Output of a DFT surrogate for real and hypothetical materials (not first-principles results).

formula; space group; theory; estimated band-gap energy [eV]
ZrBi3Sb2As; Cm; ML-HSE06; 0.0
rhombohedral AgNiSc2Te4; R3m, no. 160; ML-HSE06; 0.0